ML estimates for real and hypothetical materials (not simulated directly):

We ran ML-r2SCAN+rVV10 with HSE06 band edges on 1L-BiOI in contact with AuAl₂(111) (remark: this method failed a lab check) and found that its Schottky barrier to the conduction band is -0.55 eV.
We ran ML-r²SCAN on NaZnCoH₆ [F4̄3m] and found that its electron effective mass m* is 0.67 m_0.
When Cs₃Fe₃CoPd₃O₂₀ [Pmn2₁] is calculated with ML-r2SCAN+U, the hole mass is 11.5 m_0.
We ran ML-r2SCAN+rVV10 with HSE06 band edges on orthorhombic GeSe(001) deposited on tetragonal HfSe₂(110) and found that its barrier height for holes going from GeSe to HfSe₂ is 0.76 eV.